Estimates from a network trained on simulations (not first-principles results).

According to ML-r2SCAN, La3Pd9B2Sb in P-3m1 has a plasma frequency of 2.6 eV.
According to ML-r2SCAN+rVV10, monoclinic Sc₃PtSn₃ (021) in C2/m has a surface energy per unit area of 1.2 J/m2.
At the ML-r2SCAN with HSE06 band edges level, Cl on O's site in Ta9AsO25 in I-4 (in the growth that favours it most) (remark: further charges may be stable) shows a midgap formation energy of 1.1 eV.
At the ML-r2SCAN+rVV10 level, monoclinic La₁₂Bi₂AuSe₃S₆ in P2/m shows a bulk modulus B of 72 GPa.
At the ML-r2SCAN level, triclinic Li₂₀Sr₁₀PdSi₈O₃₆(O₂)₂ (11̄1) in P1 shows a surface energy per unit area of 0.9 J/m2.
According to an ML model of a dielectric-dependent hybrid with spin–orbit coupling, the AgNbO₃/YAlO₃ heterojunction, strained to KNbO₃ (001) (remark: this method failed a lab check) has a valence band discontinuity ΔEv (positive if higher in AgNbO₃) of 1.0 eV.
According to ML-r2SCAN, the (21-1) surface of Pd5Se in C2/m has a WF of 5.0 eV.
According to ML-RPBE, orthorhombic Li₃Zr₄Ti₄Cu₃ (010) in Fddd has a CH₃ adsorption energy (RPBE) of 0.0 eV.
According to ML-r2SCAN, an amorphous SiO₂/HfO₂ gate stack with 50% Li–50% Sr oxide dipole layer (remark: a learned potential made the glass; this method failed a lab check; the HfO2 is largely crystalline) has a threshold voltage shift of -1.05 V.
According to ML-r2SCAN, the (100) surface of Zr2Sc3FeN5 in Fdd2 has a surface energy per unit area of 1.5 J/m2.
According to ML-HSE06 with spin–orbit coupling, In0.25Ga0.75As/In0.5625Ga0.4375As on In0.25Al0.75As(001) (remark: this method failed a lab check) has a conduction band discontinuity ΔEc (positive if higher in In₀.₅₆₂₅Ga₀.₄₃₇₅As) of -0.1 eV.
According to ML-r2SCAN+rVV10, monoclinic Y₂TeSeS in C2/m has a bulk modulus B of 49 GPa.
According to ML-r2SCAN, Mg3Si on amorphous HfSiO4 (remark: a learned potential made the glass; this method failed a lab check) has an effective work function of 3.6 eV.
According to ML-r2SCAN+rVV10, a film of Ga₂AsP (100) [zincblende (110)] on MgSe (100), lattice match 2 (remark: this method failed a lab check) has an ideal work of separation of 0.5 J/m2.
At the ML-r2SCAN+rVV10 level, Ge–As–Te–Se glass (8 at.% Ge, 10 at.% As, 61 at.% Te and 21 at.% Se) (remark: a learned potential made the glass) shows a gravimetric density of 5.3 g/cm3.
At the ML-r2SCAN+rVV10 with HSE06 band edges level, HoMg (111) on top of SrS (100) (remark: this method failed a lab check; 4f levels left out) shows a barrier height ΦBn of 0.2 eV.